formula & symmetry & method & hydrostatic bulk modulus [GPa] \\
\hline
Bi5 La2 Mg1 & Cmmm & ML-r2SCAN+rVV10 & 55 \\
La1 Pt1 Sb2 Si1 & I4mm & ML-DFT-r2SCAN & 92 \\
Ba2InGa3Ge4 & P-4m2 & ML-DFT-r2SCAN & 54 \\
Ag1 Sc2 Sn1 & Fm-3m & ML-DFT-r2SCAN & 84 \\